* LaMn2Sn2 (P21/m): ML-r2SCAN absorptive part ε_2 of the interband dielectric function averaged from 800 to 2500 nm 25.9
* trigonal K2Na2Se4Sn (P3): ML-r2SCAN+rVV10 average speed of sound 1.87 km s⁻¹